These calculated values have been blurred a little, so none is exact

We ran approximate hybrid DFT (HSE06) on a complex of a substitutional yttrium impurity at the hafnium site and copper at an interstitial site in monoclinic HfO<sub>2</sub> (space group P2<sub>1</sub>/c) and found that its binding energy (positive if they attract) (Y_Hf(-1) + Cu_i(+3) → Y_Hf–Cu_i(+2)) is 0.92 eV. When Cl on O's site next to Zr on Ga's site in beta-Ga2O3 (space group C2/m) is calculated with approximate hybrid DFT (HSE06) (remark: the host may rearrange around Cl_O–Zr_Ga(0); at or just beyond a band edge in HSE06), the transition level above valence band (+2/0) is 5.23 eV. When a complex of a substitutional lanthanum impurity at the zirconium site and a substitutional scandium impurity at the zirconium site in m-ZrO<sub>2</sub> is calculated with approximate hybrid DFT (HSE06), the binding energy (positive if they attract) (Fermi level at mid-gap) is 0.51 eV. When a complex of a substitutional lithium impurity at the zinc site and a missing zinc atom in monoclinic InGaZnO<sub>4</sub> (space group P2/m) (compositionally ordered alloy) is calculated with approximate hybrid DFT (HSE06), the binding energy (positive if they attract) (Li_Zn(-1) + v_Zn(-1) → Li_Zn–v_Zn(-2)) is -0.18 eV. We ran approximate hybrid DFT (HSE06) on a complex of a substitutional carbon impurity at the oxygen site and a substitutional lanthanum impurity at the zirconium site in monoclinic HfZrO<sub>4</sub> (space group Pc) (compositionally ordered alloy) (remark: the host may rearrange around C_O–La_Zr(+5); C_O–La_Zr(+5) may not be converged; the host may rearrange around C_O(+6); C_O(+6) may not be converged) and found that its binding energy (positive if they attract) (C_O(+6) + La_Zr(-1) → C_O–La_Zr(+5)) is 1.76 eV. When a complex of a substitutional gallium atom and a substitutional indium atom in Si-I is calculated with approximate hybrid DFT (HSE06), the binding energy (positive if they attract) (Ga_Si(-1) + In_Si(0) → Ga_Si–In_Si(-1)) is 0.2 eV. We ran approximate DFT (r2SCAN) on vacancy-assisted diffusion of substitutional carbon on oxygen sites in θ-Al<sub>2</sub>O<sub>3</sub> (neutral charge state) (remark: r2SCAN's barrier changed by +0.39 eV from the smaller supercell to the larger, so it may not be converged in the cell's size) and found that its migration barrier (along [0 1 0]) is 3.56 eV. We ran approximate hybrid DFT (HSE06) on a complex of a substitutional germanium impurity at the silicon site and a substitutional magnesium impurity at the silicon site in alpha-quartz SiO<sub>2</sub> (remark: the host may rearrange around Mg_Si(0)) and found that its binding energy (positive if they attract) (Ge_Si(0) + Mg_Si(0) → Ge_Si–Mg_Si(0)) is 0.2 eV. When Si on N's site next to a vacancy of N in beta-Si3N4 (space group P63/m) is calculated with approximate hybrid DFT (HSE06), the transition level above valence band (0/-2) is 3.39 eV. When a complex of a substitutional nitrogen impurity at the oxygen site and a substitutional sodium impurity at the magnesium site in B1 MgO is calculated with approximate hybrid DFT (HSE06), the binding energy (positive if they attract) (between neutral defects) is 1.27 eV. When diffusion of interstitial titanium in cuprite Cu<sub>2</sub>O (2+ charge state) is calculated with approximate hybrid DFT (HSE06) (remark: At the lowest form or the saddle a carrier is only weakly bound, and spreads over much of the supercell; The lowest form's or the saddle's largest moves, in the smaller cell and then in HSE06, add up to over 0.8 Å, so HSE06's value is less sure; At the highest saddle the closed shell isn't the lowest electronic state), the migration barrier (in all three dimensions) is 0.49 eV. When a complex of a substitutional silicon impurity at the germanium site and hydrogen at an interstitial site in alpha-quartz GeO<sub>2</sub> is calculated with approximate hybrid DFT (HSE06), the binding energy (positive if they attract) (between neutral defects) is -0.1 eV. When P on Te's site next to interstitial H in ZnTe (space group F-43m) is calculated with approximate hybrid DFT (HSE06), the binding energy (positive if they attract) (between neutral defects) is 2.81 eV. We ran approximate hybrid DFT (HSE06) on As on Ga's site next to O on As's site in zinc-blende GaAs (space group F-43m) (remark: at or just beyond a band edge in HSE06) and found that its transition level above valence band (-1/-3) is 1.57 eV. When diffusion of interstitial antimony in zircon-type ZrSiO<sub>4</sub> (3+ charge state) is calculated with approximate DFT (r2SCAN), the migration barrier (along [0 0 1]) is 1.8 eV. When diffusion of interstitial chromium in anatase TiO<sub>2</sub> (3+ charge state, unpaired electrons: 3) is calculated with approximate DFT (r2SCAN), the migration barrier (in all three dimensions) is 1.42 eV. When Bi on Ge's site next to Sn on Ge's site in diamond-cubic Ge (space group Fd-3m) is calculated with approximate hybrid DFT (HSE06), the binding energy (positive if they attract) (Bi_Ge(+1) + Sn_Ge(0) → Bi_Ge–Sn_Ge(+1)) is 0.41 eV. We ran approximate hybrid DFT (HSE06) on a complex of a substitutional beryllium atom and a substitutional oxygen atom in cubic C (space group Fd-3m) and found that its transition level above valence band (0/-1) is 2.34 eV. We ran approximate hybrid DFT (HSE06) on a complex of a substitutional magnesium impurity at the boron site and a missing boron atom in cubic BN (space group F-43m) (remark: Mg_B–v_B(0) can rearrange into a lower defect; Mg_B–v_B can rearrange into a lower defect) and found that its transition level above valence band (0/-1) is 1.7 eV. We ran approximate hybrid DFT (HSE06) on a complex of a substitutional phosphorus impurity at the tellurium site and a substitutional phosphorus impurity at the tellurium site in zinc-blende CdTe (space group F-43m) (remark: a lower state of P_Te–P_Te(+1) may be missing) and found that its transition level above valence band (+2/+1) is -0.39 eV. When a complex of a carbon antisite on the silicon site and a substitutional chlorine impurity at the carbon site in 4H-SiC is calculated with approximate hybrid DFT (HSE06) (remark: C_Si–Cl_C can rearrange into a lower defect), the binding energy (positive if they attract) (between neutral defects) is 2.55 eV. We ran approximate hybrid DFT (HSE06) on hydrogen at an interstitial site in 2H-MoS<sub>2</sub> and found that its transition level above valence band (0/-1) is 1.06 eV. When diffusion of interstitial beryllium in bixbyite In<sub>2</sub>O<sub>3</sub> (2+ charge state) is calculated with approximate hybrid DFT (HSE06), the migration barrier (in all three dimensions) is 1.92 eV. When diffusion of interstitial beryllium in wurtzite ZnO (2+ charge state) is calculated with approximate DFT (r2SCAN), the migration barrier (within the (0 0 1) plane) is 0.83 eV. When Cd on Ga's site next to Mg on Ga's site in wurtzite GaN (space group P63mc) is calculated with approximate hybrid DFT (HSE06), the binding energy (positive if they attract) (Cd_Ga(0) + Mg_Ga(0) → Cd_Ga–Mg_Ga(0)) is 0.74 eV.